Estimates, from a fitted model

For each compound: ML-estimated formation enthalpy [eV/atom]; ML-estimated Debye θ [K]; ML-estimated average atomic volume [Å³]; ML-estimated incompressibility [GPa]; ML-estimated melting temperature [kelvin]
Zr2Al2CoP4O18 | -2.92, 551, 12.7, 86, 1520
Al3Cu4 | -0.21, 423, 13.4, 121, 1085
B6Sb | -0.11, 836, 10.1, 148, 2145
Mg3P | -0.45, 452, 21, 48.3, 1190
As2Se2O3 | -0.82, 196, 19.6, 17.8, 515
Cs2BeF4 | -3.32, 191, 19.8, 22.4, 813
Na6ZnO4 | -1.58, 441, 13.8, 58, 1209
MgAs2 | -0.41, 267, 24, 41.1, 1026
Cu3BiS4 [I-42m, no. 121] | -0.29, 237, 20, 71, 954
Cd2Si [Fm-3m, no. 225] | 0.03, 271, 22, 63, 859
CsBaBr3 | -2.42, 142, 40, 17.6, 1038
ZrN2 | -1.27, 712, 10.1, 285, 2386
Li(MnS)2 [I4/mmm] | -1.07, 317, 18.0, 50.0, 1498
Mo1.4Pt0.6 | -0.17, 364, 15.4, 298, 2130
Na3InF6 | -2.94, 356, 13.6, 41.8, 1207
YIn2 | -0.56, 230, 25, 63, 1468
KMn(WO4)2 | -2.23, 280, 15.0, 47.2, 1325
BiSeCl | -0.67, 149, 27, 30.0, 804
Rb3P2Pd | -0.55, 168, 32, 21.2, 967
GaHS2 | -0.68, 306, 18.8, 32.4, 849
K7Cu4PF20 | -2.65, 300, 14.8, 35.7, 925
KNbSeO6 | -1.91, 335, 15.4, 42.6, 1176
RbTcS4 | -0.74, 173, 27, 15.5, 864
CeO6Zr2 [C2/m, no. 12] | -3.73, 484, 12.7, 156, 2272
LiAuCl4 | -0.92, 149, 24, 16.6, 486
Ce4Ag6Ge3Te15 | -0.71, 165, 30, 36.8, 1115
Hf8Ga3Rh | -0.51, 237, 19.7, 124, 1862
Be0.24Zn0.76O [P63mc, no. 186] | -2.11, 515, 10.6, 157, 2033
YSbO4 | -2.70, 469, 12.6, 158, 2086
Tl2SbSe3 | -0.31, 127, 29, 22.0, 725
Ti2FeSn | -0.35, 351, 16.2, 127, 1499
Ca2CuTeO6 | -2.16, 458, 11.8, 128, 1726